Neural-network predictions for materials that may not exist (not first-principles results).

The (10-12) surface plane of Zn3Co (P63/mmc, No. 194) was studied in ML-RPBE, where its adsorption energy of HCOO by RPBE equals -1.16 eV. Within ML-RPBE, the (10-10) surface plane of Sc2ThS (P63/mmc, No. 194) is found to have an adsorption energy of N by RPBE of -2.84 eV. Within an ML model of the study of adsorption in HSE06+D4 (starting from r²SCAN's structures), the (100) surface plane of ZrTi5Cu3Os4 (Fmm2, No. 42) is found to have an adsorption energy of H by HSE06+D4 of -1.26 eV. Within ML-RPBE, the (101) surface plane of Y4CPSe2 (P2/m, No. 10) is found to have an adsorption energy of H by RPBE of -0.38 eV. Within ML-RPBE, the (20-21) surface plane of YPd6Cu4 (P-6m2, No. 187) is found to have an adsorption energy of S by RPBE of -1.73 eV. The (10-1) surface plane of Y5TiN6 (C2/m, No. 12) was studied in an ML model of the study of adsorption in HSE06 (starting from r²SCAN's structures), where its adsorption energy of H by HSE06 equals -0.29 eV. Within an ML model of the study of adsorption in HSE06+D4 (starting from r²SCAN's structures), the (101) surface of Rh2Sb (Pnma) is found to have an adsorption energy of H by HSE06+D4 of -0.81 eV. Within ML-RPBE, the (121) surface plane of Hf3Ni4Ge4 (Immm, No. 71) is found to have an adsorption energy of OH by RPBE of -1.21 eV. The (103) surface plane of Zr5ZnAl4 (P4/mmm, No. 123) was studied in ML-r²SCAN, where its adsorption energy of C by r2SCAN equals 0.91 eV. The (103) surface plane of La2GaSi2 (Immm, No. 71) was studied in ML-r²SCAN, where its adsorption energy of S by r2SCAN equals -2.52 eV. Within an ML model of the study of adsorption in HSE06+D4 (starting from r²SCAN+rVV10's structures), the (110) surface plane of ZnLu2ScN4 (Pmn21, No. 31) is found to have an adsorption energy of O by HSE06+D4 of 0.51 eV. The (01-12) surface plane of MnNi3Al2 (P-3m1, No. 164) was studied in an ML model of the study of adsorption in HSE06 (starting from r²SCAN's structures), where its adsorption energy of CO by HSE06 equals -1.69 eV.